Estimated by a model fitted to DFT

estimated HSE run on anatase TiO2 (space group I41/amd), Ge on Ti's site next to interstitial H finished: association energy (positive if bound) for Ge_Ti^{×} + H_i^{•} → (Ge_Ti–H_i)^{•} = 0.1 eV
ML-HSE run on zinc-blende Si0.5Ge0.5, Ba_Ge–B_Ge complex, an ordered alloy finished: association energy (positive if bound) for B_Ge′ + Ba_Ge^{×} → (B_Ge–Ba_Ge)′ = 0.72 eV
ML-HSE run on AlN, Mg_Al–As_N complex finished: association energy (positive if bound) for neutral pair from neutral constituents = 1.48 eV
ML-HSE run on rutile GeO2, Y_Ge–F_O complex finished: association energy (positive if bound) for n-type limit, EF = Ec = 0.92 eV
surrogate HSE run on hexagonal La2O3 (space group P-3m1), I_O–Cl_O complex finished: association energy (positive if bound) for Cl_O′ + I_O′ → (Cl_O–I_O)′′ = 0.55 eV
estimated HSE run on α-quartz SiO2 (space group P3221), Fe on Si's site next to Y on Si's site finished: association energy (positive if bound) for Fe_Si^{×} + Y_Si^{×} → (Fe_Si–Y_Si)^{×} = 1.04 eV
ML-estimated HSE run on GaN, Na_i–Ge_Ga complex finished: association energy (positive if bound) for Ge_Ga^{•} + Na_i^{•} → (Ge_Ga–Na_i)^{••} = -0.47 eV
surrogate HSE run on 2H-WSe2 (space group P63/mmc), Li on W's site next to Mg on W's site finished: association energy (positive if bound) for p-type limit, EF = Ev = 1.69 eV
surrogate HSE run on monoclinic HfO2, V_Hf–Be_Hf complex finished: association energy (positive if bound) for Be_Hf′′ + V_Hf′′′ → (Be_Hf–V_Hf)′′′′′ = 0.03 eV
surrogate HSE run on monoclinic ordered Hf0.5Zr0.5O2 (space group Pc), Sc_Hf–Ga_Hf complex, an ordered alloy finished: association energy (positive if bound) for Ga_Hf′ + Sc_Hf′ → (Ga_Hf–Sc_Hf)′′ = -0.09 eV
ML-predicted HSE run on MgO, Na_Mg–Ge_Mg complex finished: association energy (positive if bound) for Ge_Mg^{••} + Na_Mg′ → (Ge_Mg–Na_Mg)^{•} = 0.97 eV
estimated HSE run on monoclinic ZnGaInO4 (space group P2/m), Zn_Ga–Re_Zn complex, an ordered alloy finished: association energy (positive if bound) for Re_Zn^{•••} + Zn_Ga′ → (Re_Zn–Zn_Ga)^{••} = 1.07 eV
ML-HSE run on Si, Se_Si–Pd_Si complex finished: association energy (positive if bound) for Pd_Si^{×} + Se_Si^{••} → (Pd_Si–Se_Si)^{••} = 1.06 eV
surrogate HSE run on C (space group Fd-3m), As on C's site next to interstitial Cu finished: association energy (positive if bound) for As_C^{•} + Cu_i^{•} → (As_C–Cu_i)^{••} = -1.3 eV
ML-HSE run on alpha-SnO (space group P4/nmm), V_O–C_Sn complex finished: association energy (positive if bound) for C_Sn^{×} + V_O^{••} → (C_Sn–V_O)^{••} = 0.94 eV
ML-predicted HSE run on α-Al2O3 (space group R-3c), La_Al–In_Al complex finished: association energy (positive if bound) for n-type limit, EF = Ec = 0.55 eV
ML-HSE run on tetragonal HfSiO4 (space group I4_1/amd), Na_i–K_i complex finished: association energy (positive if bound) for K_i′ + Na_i^{•} → (K_i–Na_i)^{×} = 1.18 eV
ML-HSE run on tungstenite (WS2) (space group P6_3/mmc), Ti_W–Si_W complex finished: association energy (positive if bound) for Si_W^{×} + Ti_W^{×} → (Si_W–Ti_W)^{×} = 0.13 eV
ML-estimated HSE run on bixbyite In2O3, Be_i–Ge_In complex finished: association energy (positive if bound) for Ge_In^{•} + Be_i^{••} + 2 e⁻ → (Ge_In–Be_i)^{•} = -0.17 eV
ML-estimated HSE run on β-Ga2O3 (space group C2/m), Be_i–Li_Ga complex finished: association energy (positive if bound) for Li_Ga′ + Be_i^{••} → (Li_Ga–Be_i)^{•} = 2.12 eV
ML-predicted HSE run on GaAs, Sn_Ga–Fe_Ga complex finished: association energy (positive if bound) for Fe_Ga′ + Sn_Ga^{•} → (Fe_Ga–Sn_Ga)^{×} = 0.32 eV
ML-HSE run on 4H-SiC (space group P63mc), Al on Si's site next to Be on C's site finished: association energy (positive if bound) for neutral pair from neutral constituents = 1.34 eV
estimated HSE run on monoclinic ZrO2 (space group P21/c), Al on Zr's site next to Zn on Zr's site finished: association energy (positive if bound) for Al_Zr^{×} + Zn_Zr^{×} → (Al_Zr–Zn_Zr)^{×} = 1.29 eV
ML-estimated HSE run on cubic Y2O3 (space group Ia-3), Cu on Y's site next to Zr on Y's site finished: association energy (positive if bound) for Cu_Y′′ + Zr_Y^{×} → (Cu_Y–Zr_Y)′′ = 0.39 eV